Estimates from a network trained on simulations (not simulated directly):

[ML-DFT-r2SCAN] Pt8Nb2Os (space group C2/m): shear modulus G = 103 GPa
[ML-DFT-r2SCAN] σ-Ta11Al4: shear modulus G = 86 GPa
[ML-DFT-r2SCAN] HfZrMoPd (space group P4mm): shear modulus G = 50 GPa
[ML-DFT-r2SCAN] Au3C (space group P6_322): shear modulus G = 26.8 GPa
[ML-DFT-r2SCAN] Nb3SiN (space group Cmcm): shear modulus G = 118 GPa
[ML-DFT-r2SCAN] La2SbP (space group R-3m): shear modulus G = 38.2 GPa
[ML-r²SCAN+rVV10] La12NiSb11 (space group Pbcn): shear modulus G = 30.9 GPa
[ML-DFT-r2SCAN] Mg4CuZn (space group I422): shear modulus G = 21.0 GPa
[ML-r²SCAN+rVV10] AgInGeSe4 (space group I-4): shear modulus G = 15.7 GPa
[ML-DFT-r2SCAN] Cs2Ta2Be15Pd2 (space group Cmcm): shear modulus G = 34.7 GPa
[ML-r²SCAN+rVV10] Cs3NbCl8 (space group P6_3mc): shear modulus G = 7.1 GPa
[ML-DFT-PBEsol] Ca3LaCo4N4 (space group P-42m): shear modulus G = 52 GPa